Tm2Au2In (space group Cmmm) was studied in ML-DFT-r2SCAN (remark: 4f levels left out), where its predicted bandgap energy equals 0.0 eV.
Within ML-r2SCAN+rVV10, KSrVSe4 (space group P21/m) is found to have a predicted bandgap energy of 1.2 eV.
AuPd3Sb8 (space group R-3) was studied in ML-DFT-r2SCAN, where its predicted bandgap energy equals 0.0 eV.
ZnPt2Nb (space group I4/mmm) was studied in ML-DFT-r2SCAN, where its predicted bandgap energy equals 0.0 eV.